Rb2Hf2Zn2Pd6O19 (P-1)
functional: ML-r²SCAN shifted to the HSE06 gap
energy at which direct absorption first reaches 1 per micrometre: 2.7 eV

Ag8GeTe6 (Pmn21)
functional: ML-r²SCAN+rVV10 shifted to the HSE06 gap
energy at which direct absorption first reaches 1 per micrometre: 1.0 eV

Y12AgRh2I20Cl2 (P-1)
functional: ML-r²SCAN+rVV10 shifted to the HSE06 gap
energy at which direct absorption first reaches 1 per micrometre: 0.7 eV

Ba2RhBr7 (P21)
functional: ML-r²SCAN+rVV10 shifted to the HSE06 gap
energy at which direct absorption first reaches 1 per micrometre: 2.7 eV

CsK2Na4LiH8 (Cmcm)
functional: ML-r²SCAN shifted to the HSE06 gap
energy at which direct absorption first reaches 1 per micrometre: 4.4 eV

Zn3Al2MoO9 (P-3m1)
functional: ML-r²SCAN shifted to the HSE06 gap
energy at which direct absorption first reaches 1 per micrometre: 3.2 eV

Ru2GeO4 (Pbam)
functional: ML-r²SCAN+U shifted to the HSE06 gap
energy at which direct absorption first reaches 1 per micrometre: 1.7 eV

NaEuCl3 (R3c)
functional: ML-r²SCAN+rVV10 shifted to the HSE06 gap
energy at which direct absorption first reaches 1 per micrometre: 3.6 eV

SnSi2N2 (Cmc21)
functional: ML-r²SCAN shifted to the HSE06 gap
energy at which direct absorption first reaches 1 per micrometre: 2.3 eV

K4Zr4As3PS20 (Cmm2)
functional: ML-r²SCAN+rVV10 shifted to the HSE06 gap
energy at which direct absorption first reaches 1 per micrometre: 2.8 eV

Gd2SiO4Se (Pbcm)
functional: ML-r²SCAN shifted to the HSE06 gap
energy at which direct absorption first reaches 1 per micrometre: 3.5 eV

Tl3ZrBi3S8 (R-3m)
functional: ML-r²SCAN+rVV10 shifted to the HSE06 gap
energy at which direct absorption first reaches 1 per micrometre: 1.8 eV

Cu2AlRuO4 (P21/c)
functional: ML-r²SCAN shifted to the HSE06 gap
energy at which direct absorption first reaches 1 per micrometre: 1.8 eV

Si24H28Y2O26 (P-1)
functional: ML-r²SCAN+rVV10 shifted to the HSE06 gap
energy at which direct absorption first reaches 1 per micrometre: 4.7 eV

Na3Mn4Ge8BrO24 (P-1)
functional: ML-r²SCAN+U shifted to the HSE06 gap
energy at which direct absorption first reaches 1 per micrometre: 2.6 eV

C18H14I2OSn (P-1)
functional: ML-r²SCAN+rVV10 shifted to the HSE06 gap
energy at which direct absorption first reaches 1 per micrometre: 3.7 eV